Surrogate-model predictions

Within ML-r2SCAN+rVV10, hexagonal zirconium diboride (10-11) covered by cubic CoGa(110) is found to have a work of separation of 3.24 J/m².
Within ML-r2SCAN+rVV10, cubic aluminum arsenide (110) covered by L21 Co2FeSi(100) (remark: this method failed a lab check: work of separation) is found to have a work of separation of 2.2 J/m².
Within ML-r2SCAN+rVV10, orthorhombic tungsten ditelluride (001) covered by hexagonal YCu5(10-10) is found to have a work of separation of 1.31 J/m².
Within ML-r2SCAN+rVV10, Ibam Ba2ZnBi2(011) on P63/mmc CaIn2P2(0001) is found to have a work of separation of 1.38 J/m².
NaCl-type lithium hydride (100) covered by face-centered cubic palladium(111) was studied in ML-r2SCAN+rVV10 (remark: this method failed a lab check: work of separation), where its work of separation equals 1.69 J/m².
Within ML-r2SCAN+rVV10, rhombohedral calcium cyanamide (01-12) covered by cubic boron nitride (100) is found to have a work of separation of 1.81 J/m².
B2 TmTl(100) covered by tantalum nitride (10-11) (P-6m2) was studied in ML-r2SCAN+rVV10, where its work of separation equals 3.33 J/m².
Within ML-r2SCAN+rVV10, Fm-3m ScB12(111) on Fd-3m LuRh2(111) is found to have a work of separation of 5.67 J/m².
C-type gadolinium oxide (110) covered by body-centered cubic vanadium(110) was studied in ML-r2SCAN+rVV10 (remark: this method failed a lab check: work of separation), where its work of separation equals 2.65 J/m².
P63/mmc Re(0001) on Pm-3m BaMoO3(100) was studied in ML-r2SCAN+rVV10, where its work of separation equals 2.79 J/m².
Within ML-r2SCAN+rVV10, the zirconium(0001)/tantalum nitride (001) (rock salt structure) interface (remark: this method has passed no lab check, and failed one on pairs that react) is found to have a work of separation of 3.26 J/m².
cubic iridium(100) covered by cubic zirconium carbide (100) was studied in ML-r2SCAN+rVV10, where its work of separation equals 3.99 J/m².
P63/mmc Hf(0001) on P-3m1 ZrTe2(0001) was studied in ML-r2SCAN+rVV10, where its work of separation equals 1.72 J/m².
La(111) on YVO4(110) (zircon structure) was studied in ML-r2SCAN+rVV10 (remark: this method failed a lab check: a work of adhesion's change between two substrates), where its work of separation equals 1.53 J/m².
hexagonal hafnium(10-10) covered by orthorhombic BaPd(111) was studied in ML-r2SCAN+rVV10, where its work of separation equals 2.34 J/m².
ReO3-type scandium fluoride (100) covered by tetragonal V3B2(201) was studied in ML-r2SCAN+rVV10 (remark: this method failed a lab check: work of separation), where its work of separation equals 1.08 J/m².
Within ML-r2SCAN+rVV10, P63/mmc Na3P(0001) on R-3m RbSmSe2(10-14) is found to have a work of separation of 0.49 J/m².
Within ML-r2SCAN+rVV10, monoclinic zirconia(11-1) covered by cubic lanthanum antimonide (100) (remark: this method failed a lab check: work of separation) is found to have a work of separation of 0.81 J/m².
Within ML-r2SCAN+rVV10, α-V3S(101) covered by body-centered cubic niobium(111) is found to have a work of separation of 4.07 J/m².
Within ML-r2SCAN+rVV10, tetragonal trinickel phosphide (100) covered by tetragonal copper dialuminide (211) is found to have a work of separation of 3.53 J/m².
Within ML-r2SCAN+rVV10, Cmc21 Sr2Nb2O7(010) on Pnma Na2S5(110) is found to have a work of separation of 0.36 J/m².
Within ML-r2SCAN+rVV10, the Pt3Sn(111)/nickel monosilicide (111) (MnP type) interface (remark: this method has passed no lab check, and failed one on pairs that react) is found to have a work of separation of 3.12 J/m².
tetragonal niobium phosphide (101) covered by hexagonal Nb3S4(10-10) was studied in ML-r2SCAN+rVV10, where its work of separation equals 1.78 J/m².
Within ML-r2SCAN+rVV10, tetragonal yttrium pyrogermanate (001) covered by tetragonal pentamolybdenum trisilicide (100) (remark: this method failed a lab check: work of separation) is found to have a work of separation of 1.55 J/m².